Machine-learning estimates, not calculations

Crystal; Space group; System; Functional; Remark; Result
ZrN; Fm-3m; diffusion of the Ga_N-V_N complex, rock-salt; estimated r²SCAN; -; migration barrier 3.9 eV
wurtzite AlN; P6_3mc; nearest-neighbor Cl_N–Fe_i pair; estimated HSE06; -; association energy for neutral defects (> 0 is attractive) 0.6 eV
HfO2; Pca21; Be on Hf's site next to Se on O's site; surrogate HSE06; -; association energy for Be_Hf[2-] + Se_O[0] → (Be_Hf-Se_O)[2-] (> 0 is attractive) 1.39 eV
alpha-quartz GeO2; -; nearest-neighbor Na_Ge–Ta_Ge pair; estimated HSE06; shallow levels aren't counted; (-/2-) thermodynamic transition level above the valence band edge 2.82 eV